ML-r2SCAN meta-GGA predicts that Sr5Mg6Nb3Co2N13 (P4/ncc) has a B0 of 102 GPa. ML-r²SCAN+rVV10 predicts that Fd-3m SrPd2 (110)/C2/c Ba2ZnO3 (001), coincidence cell 2 (remark: this method failed a lab check) has a work of separation of 1.4 J/m². ML-r2SCAN meta-GGA predicts that gallium in copper at 450 K has a free energy change per solute atom on segregation from the bulk to grain boundaries of -0.2 eV. ML-r2SCAN meta-GGA predicts that LaPdGeSi (Cmmm) has a G-modulus of 55 GPa.